Approximate values: calculated results with some random noise added.

Within the approximate r²SCAN approximation, the unrelaxed work of separation for crystalline Ti₃ZrN₄ deposited on ZrO₂, with 4.5 interfacial O atoms per nm² (remark: a learned potential made the glass) takes the value 4.9 J m⁻².
Approximate HSE06 predicts the E_bind (neutral pair from neutral constituents, positive = bound) for C on O's site next to Zr on Si's site in α-quartz SiO2 (P3221) to be about -1.3 eV.
Approximate r²SCAN (VASP, relaxed, force limit: 0.01) | sample 1 of the contact of amorphous Mo₀.₃₃Si₀.₆₇ on silicon with Si replaced by Al at plane 2, site 1 (4 Si neighbours) | ΔΦBn | 0.29 eV
[approximate r²SCAN] The lowest energy found at a separation of 4.51 Å relative to the nearest-neighbor pair (charge state 0) for Sn on Ga's site next to Zn on Ga's site in InGaZnO4 (P2/m, an ordered alloy) is 0.51 eV.
Our approximate r²SCAN estimate of the highest transition state energy for dopant hopping for diffusion of the C_Ge-V_Ge complex in Ge (neutral) (remark: The final single points moved r2SCAN's barrier by -0.16 eV, so it depends on the k-points, or on which electronic state a run finds; At the lowest form or the saddle a carrier is only weakly bound, and spreads over much of the supercell) is 1.66 eV.
Question: For C2/c Nb2O5(111) on P41212 TeO2(110), what is the conduction-band edge of Nb₂O₅ above that of TeO₂ in approximate r²SCAN+rVV10 with HSE06 band edges? Answer: -1.17 eV.
The approximate r²SCAN+rVV10 data give the unrelaxed work of separation W_sep for 1L WS₂ contacted by CoSi₂ (111) as 0.5 J m⁻².
The predicted highest transition state energy for dopant hopping for As migration by the vacancy mechanism in Si3N4 (P63/m, β-phase, on N's site, paired with a vacancy of N, charge +1), using approximate HSE06, is 4.3 eV.
The approximate r²SCAN functional places the activation energy for diffusion (Ea) for diffusion of the Pt_Ir-V_Ir complex in Ir at 4.63 eV.
The approximate r²SCAN interfacial segregation energy relative to bulk Al₀.₂₅Ga₀.₇₅As for germanium substituted for aluminum or gallium at the interface between Al₀.₂₅Ga₀.₇₅As and the GaAs(001) substrate (areal density 1.56 × 10¹⁴ cm⁻²) is about 0.0 eV.
With the approximate r²SCAN functional, the metastable acceptor ionization energy (0/-) for a nitrogen–sulfur defect pair (N_O–S_O) in monoclinic HfO₂ (P2₁/c, no. 14) (remark: a level of N_O–S_O may be missing) works out to 1.36 eV.
For a nitrogen–vacancy defect pair (N_O–V_O) in o-HfO₂ (Pca2₁, no. 29) (remark: a level of N_O–v_O may be missing), the approximate PBE0 metastable (2-/3-) thermodynamic transition level above the valence band edge is 6.18 eV.
Note that the approximate r²SCAN with HSE06 band edges p-type SBH for α-Ga₂O₃ (0001) with an IrSn₂ overlayer (remark: this method failed its lab check) is 3.3 eV.
The acceptor ionization energy (0/-) that approximate HSE06 assigns to a germanium–magnesium defect pair (Ge_Si–Mg_Si) in α-quartz SiO₂ (P3₂21, no. 154) is 1.8 eV.
System: 1L BiOCl contacted by Al (111); functional: approximate r²SCAN+rVV10; unrelaxed work of separation W_sep: 0.0 J m⁻².
In the case of a tantalum–yttrium defect pair (Ta_Hf–Y_Hf) in monoclinic HfO₂ (P2₁/c, no. 14), the (+/0) thermodynamic transition level above the valence band edge from approximate PBE0 is 0.9 eV.
